Rough figures, taken from calculations and perturbed at random

c-BN, C–vacancy complex (C_N–V_B) by approximate HSE06 hybrid DFT (remark: C_N–v_B can rearrange into a lower defect) → binding energy E_b (neutral pair from neutral constituents, energy released on pairing) 2.57 eV
zinc-blende GaAs [F-43m], Zn on Ga's site next to Zn on Ga's site by approximate HSE06 hybrid DFT → binding energy E_b (Zn_Ga′ + Zn_Ga′ + h⁺ ⇌ (Zn_Ga–Zn_Ga)′, energy released on pairing) -0.64 eV